Estimated by a model fitted to DFT

| Crystal | Functional | Remark | Result |
|---|---|---|---|
| Pm-3m CsPbBr3(110) on F-43m ZnTe(110) | estimated r²SCAN+rVV10 | - | ideal work of separation (W_sep) 0.3 J m-2 |
| cubic ZrRu(100) covered by cubic LuPd(110) | estimated r²SCAN+rVV10 | - | ideal work of separation (W_sep) 4.06 J m-2 |
| kagome CoSn(0001) covered by bcc tantalum(110) | estimated r²SCAN+rVV10 | - | ideal work of separation (W_sep) 4.89 J m-2 |
| β-Mn-type Mo3Al2C(110) covered by α-Pt2Si(112) | estimated r²SCAN+rVV10 | - | ideal work of separation (W_sep) 3.81 J m-2 |
| C15 YPt2(110) covered by monoclinic niobium diantimonide (20-1) | estimated r²SCAN+rVV10 | - | ideal work of separation (W_sep) 2.41 J m-2 |
| rhombohedral bismuth ferrite (11-20) covered by body-centered tetragonal indium(101) | estimated r²SCAN+rVV10 | this method failed a lab check: work of separation | ideal work of separation (W_sep) 0.98 J m-2 |
| orthorhombic ScAlN2(100) [wurtzite (11-20)] covered by xenotime terbium phosphate (110) | estimated r²SCAN+rVV10 | - | ideal work of separation (W_sep) 1.41 J m-2 |
| Pm-3m BaZrO3(100) on R-3m GaGeTe(0001) | estimated r²SCAN+rVV10 | - | ideal work of separation (W_sep) 0.34 J m-2 |
| tetragonal Y2BiO2(101) covered by cubic HfRu(100) | estimated r²SCAN+rVV10 | - | ideal work of separation (W_sep) 2.18 J m-2 |
| Cu3Au-type PaIr3(100) covered by hexagonal NbAu2(11-20) | estimated r²SCAN+rVV10 | - | ideal work of separation (W_sep) 4.26 J m-2 |
| rhombohedral molybdenum disulfide (0001) covered by orthorhombic potassium cuprate(III) (010) | estimated r²SCAN+rVV10 | - | ideal work of separation (W_sep) 0.22 J m-2 |
| monoclinic Ag2SiS3(001) covered by cubic Li2AgSb(100) | estimated r²SCAN+rVV10 | - | ideal work of separation (W_sep) 1.27 J m-2 |
| PbFCl-type barium hydride bromide (001) covered by tetragonal HgCdTe2(001) [zincblende (100)] | estimated r²SCAN+rVV10 | - | ideal work of separation (W_sep) 0.41 J m-2 |
| P42/mnm GeO2(110) on R-3 Ba2BiSbO6(10-14) | estimated r²SCAN+rVV10 | - | ideal work of separation (W_sep) 1.11 J m-2 |
| fcc aluminum(110) covered by monoclinic Hf2Te(001) | estimated r²SCAN+rVV10 | - | ideal work of separation (W_sep) 1.09 J m-2 |
| Pnma Ni3B(001) on P63/mmc BN(0001) | estimated r²SCAN+rVV10 | this method failed a lab check: work of separation | ideal work of separation (W_sep) 0.95 J m-2 |
| Sb(0001) on YVO4(110) (zircon structure) | estimated r²SCAN+rVV10 | this method failed a lab check: a work of adhesion's change between two substrates | separation work 0.28 J m-2 |
| rhodium(001) deposited on molybdite-structured molybdenum trioxide (100) | estimated r²SCAN+rVV10 | this method failed a lab check: a work of adhesion's change between two substrates | separation work 1.32 J m-2 |
| orthorhombic perovskite sodium magnesium fluoride (001) covered by hexagonal zirconium diboride (10-11) | estimated r²SCAN+rVV10 | this method failed a lab check: work of separation | ideal work of separation (W_sep) 1.11 J m-2 |
| monoclinic scandium niobate (110) covered by c-BN(110) | estimated r²SCAN+rVV10 | - | ideal work of separation (W_sep) 1.92 J m-2 |
| orthorhombic silicon diselenide (010) covered by rhombohedral KNdS2(10-14) | estimated r²SCAN+rVV10 | - | ideal work of separation (W_sep) 0.27 J m-2 |
| orthorhombic zirconium monosilicide (010) covered by cubic trivanadium silicide (100) | estimated r²SCAN+rVV10 | - | ideal work of separation (W_sep) 3.47 J m-2 |
| Pnnm FeAs2(101) on P4/nmm SnO(001) | estimated r²SCAN+rVV10 | - | ideal work of separation (W_sep) 0.73 J m-2 |
| C15 ZrW2(110) covered by hexagonal Ti2GaC(10-10) | estimated r²SCAN+rVV10 | - | ideal work of separation (W_sep) 3.75 J m-2 |
| orthorhombic Pt2Ge3(100) covered by orthorhombic Ag3Sn(001) | estimated r²SCAN+rVV10 | - | ideal work of separation (W_sep) 2 J m-2 |
| bcc vanadium(100) covered by D03 LaMg3(100) | estimated r²SCAN+rVV10 | - | ideal work of separation (W_sep) 2.27 J m-2 |
| orthorhombic germanium selenide (100) covered by hexagonal pentatitanium trisilicide (10-11) | estimated r²SCAN+rVV10 | this method failed a lab check: work of separation | ideal work of separation (W_sep) 2.38 J m-2 |
| anti-ThCr2Si2-type Gd2BiO2(001) covered by trigonal Sb2Te(0001) | estimated r²SCAN+rVV10 | - | ideal work of separation (W_sep) 1.86 J m-2 |
| zinc(0001) deposited on Al-terminated γ-LiAlO2-structured lithium aluminate (101) | estimated r²SCAN+rVV10 | this method failed a lab check: a work of adhesion's change between two substrates | separation work 0.79 J m-2 |
| orthorhombic ditungsten carbide (111) covered by orthorhombic platinum digermanide (010) | estimated r²SCAN+rVV10 | - | ideal work of separation (W_sep) 3.19 J m-2 |
| silica(001) (I-42d) covered by cubic copper tantalum selenide (100) | estimated r²SCAN+rVV10 | - | ideal work of separation (W_sep) 0.71 J m-2 |
| orthorhombic thallium iodide (010) covered by MAX-phase Ti2AlN(0001) | estimated r²SCAN+rVV10 | this method failed a lab check: work of separation | ideal work of separation (W_sep) 1.28 J m-2 |